Machine-learning estimates for materials that may not exist

Formula, Space group, System, Method, Remark, Result
tetragonal Fe₉Be₃Si₄, P4/mmm, -, ML-r2SCAN meta-GGA, -, bulk modulus B_0 178 GPa
MgₓZn₁₋ₓO (x = 0.25)/InₓAl₁₋ₓN (x = 0.0625) heterostructure on a (0001) ZnO substrate, -, -, ML-HSE06+SOC, this method failed a lab check, valence band discontinuity ΔE_v (positive if higher in Mg₀.₂₅Zn₀.₇₅O) 0.3 eV
KTaO₃/LaScO₃ heterostructure on a (001) BaZr₀.₅Sn₀.₅O₃ substrate, -, -, an ML model of a dielectric-dependent hybrid+SOC, this method failed a lab check, conduction band discontinuity ΔE_c (positive if higher in LaScO₃) 2.4 eV
orthorhombic Ti₃Ga₂Fe₃Pt₄, Cmmm, -, ML-r2SCAN meta-GGA, -, ω_p 3.0 eV
VSe₂/monolayer WSi₂N₄ junction, -, -, ML-r²SCAN+rVV10, -, unrelaxed work of adhesion 0.3 J m-2
orthorhombic Ba₂Nb₂O₇, Cmc2₁, "substitutional W on the Nb site (W_Nb), in the growth regime where the defect forms most readily", ML-r²SCAN with HSE06 band edges, further charges may be stable, formation energy (E_F = E_g/2) -1.4 eV
trigonal Sr₂AlFe₃Sn₄, P3m1, -, ML-r2SCAN meta-GGA, -, ω_p 2.0 eV
Ti10Sn2Bi4B, P-31m, -, ML-r2SCAN meta-GGA, -, ρ(300 K) 118 μΩ-cm
monoclinic ZrSbSe₄ (100) surface, C2/m, -, ML-r²SCAN+rVV10, -, work function Φ 5.6 eV
hexagonal DyGaIn, P6₃/mmc, -, ML-r2SCAN meta-GGA, -, E_f -0.6 eV per atom
Be3Co on amorphous HfSiO4, -, -, ML-r2SCAN meta-GGA, a learned potential made the glass, unrelaxed W_sep 2.3 J m-2
cubic Rh₁₂GeO₂₀, I23, -, ML-HSE06 hybrid DFT, -, clamped-ion dielectric permittivity ε(∞) 7.4
Ti₁₆.₆Si₁₁.₇Nb₄.₂O₆₇.₄ glass, -, -, ML-r²SCAN with HSE06's shift, a learned potential made the glass; this method failed a lab check, predicted Tauc band gap 4.3 eV
rhombohedral trifluoride-type AlF₃(112̄0)–Na(110) interface, -, -, ML-r²SCAN+rVV10, this method failed a lab check, interface separation energy 0.5 J m-2
tetragonal In₄PdNb, I422, -, ML-r2SCAN meta-GGA, -, predicted electronic band gap 0.0 eV
monoclinic TiV₃Si₂C (110) surface, Pm, -, ML-r2SCAN meta-GGA, -, work function Φ 4.3 eV
KNbO₃/BaₓSr₁₋ₓTiO₃ (x = 0.5) heterostructure on a (001) KNb₀.₂₅Sb₀.₇₅O₃ substrate, -, -, an ML model of a dielectric-dependent hybrid+SOC, this method failed a lab check, conduction band discontinuity ΔE_c (positive if higher in Ba₀.₅Sr₀.₅TiO₃) 0.6 eV
rock salt-type SrO(001)–Ta(110) interface, -, -, ML-r²SCAN+rVV10 with HSE06 band edges, -, electron Schottky barrier 0.6 eV
MgTiO₃(0001)/KSmS₂(101̄4) stack, -, -, ML-r²SCAN+rVV10 with HSE06 band edges, 4f levels left out, valence band discontinuity ΔE_v (positive if higher in MgTiO₃) -2.3 eV
Li3AlF6, P-3c1, -, ML-r2SCAN meta-GGA, -, modulus of rigidity (G) 42 GPa
SrZn(CO3)(OH), Pmn21, Sr on Zn's site, ML-HSE06 hybrid DFT, further charges may be stable, (0/-) thermodynamic transition level above the valence band edge 4.9 eV
cubic ZnTiO₃ (zinc metatitanate), Pm3̄m, -, ML-r2SCAN meta-GGA, -, E_f -2.4 eV per atom
monoclinic La₆NiRu₂, C2/m, -, ML-r2SCAN meta-GGA, -, modulus of rigidity (G) 13 GPa
GeSiO4, P21, interstitial O, ML-DD-RSH-CAM, further charges may be stable, (0/-) thermodynamic transition level above the valence band edge 6.1 eV